According to ML-r2SCAN+rVV10, tetragonal PdTeTh (P4/nmm) has a bulk elastic modulus of 95 GPa.
At the ML-r2SCAN level, orthorhombic CoIr₂Ni₂Y₃Zn (Amm2) shows a bulk elastic modulus of 127 GPa.
At the ML-r2SCAN+D4 level, monoclinic As₂S₉Te₄ (P2₁/c) shows a bulk elastic modulus of 12.5 GPa.
According to ML-r2SCAN, hexagonal BiHf₂Li₃ (P6₃/mmc) has a bulk elastic modulus of 60 GPa.